Machine-learning estimates, not calculations

[ML-estimated HSE06] monoclinic HfO₂, Re-vacancy pair (Re_{Hf}–v_{O}) (remark: shallow levels aren't counted): (2−/3−) CTL above the VBM = 5.16 eV